Task: estimate the ML-r²SCAN with HSE06 band edges result for interstitial O in Mg2SiO4 in I4/mmm (remark: further charges may be stable).
Answer: transition level above valence band (+1/0) 0.78 eV

Q: What does ML-r²SCAN+U give for monoclinic Ca3Ni2Si4O14 in C2/c?
A: The hole mass is 7.2 m_e.

Task: estimate the ML-DFT (r2SCAN) result for tetragonal Ba2Mg3AlSn4 in P-4m2.
Answer: predicted band gap 0.00 eV

Task: estimate the ML-DFT (r2SCAN) result for monoclinic HoTiTaO6 in P21/c.
Answer: hole mass 3.7 m_e

Task: estimate the ML model of a dielectric-dependent hybrid + spin-orbit coupling result for β-(AlxGa1−x)2O3 (x = 0.375)/β-(InxGa1−x)2O3 (x = 0.125), (001) orientation, at the in-plane lattice constant of β-Al0.75In0.25GaO3 (remark: this method failed a lab check).
Answer: electron barrier from the first layer into the second -0.80 eV

Q: What does ML-DFT (r2SCAN) give for tetragonal PdGa2(102) in I41/acd?
A: The surface energy is 0.99 J/m2.

Q: What does ML-DFT (r2SCAN) give for triclinic As2Se5(001) in P-1 (from the bulk band edges)?
A: The ionization potential is 5.54 eV.

Q: What does an ML model of a learned potential give for amorphous Ta52Si35La13 oxynitride with 16% N?
A: The density is 5.75 g/cm³.

Q: What does ML-HSE06 + spin-orbit coupling give for GaAs/Al0.125Ga0.875As0.6875Sb0.3125, (001) orientation, at the in-plane lattice constant of InAs (remark: this method failed a lab check)?
A: The hole barrier from the first layer into the second is -0.06 eV.

Task: estimate the ML-r²SCAN+rVV10 result for tetragonal Cu3GeN4(110) in I-42m.
Answer: surface energy 1.31 J/m2

Q: What does ML-r²SCAN+rVV10 give for C2H6AlCl3Se in Pbcm?
A: The predicted band gap is 5.20 eV.

Task: estimate the ML-DFT (PBEsol) result for monoclinic Rb3BaNb4(PO4)8 in C2/m.
Answer: bulk modulus 43.6 GPa

Q: What does ML-DFT (r2SCAN) give for Ba4Ge3Sb3I3O10 in Cmcm?
A: The formation energy is -1.99 eV/atom.

Task: estimate the ML-r²SCAN with hybrid band edges result for an amorphous BeO/InGaAs2 gate stack (remark: a learned potential made the glass; this method failed a lab check).
Answer: electron barrier 4.26 eV

Q: What does ML-DFT (r2SCAN) give for monoclinic Nd5Ho5Si2Ge2Te4 in Cc?
A: The plasma frequency is 2.53 eV.

Q: What does ML-DFT (r2SCAN) give for monoclinic ZnCaPuO5 in C2/c?
A: The electron effective mass is 5.2 m_e.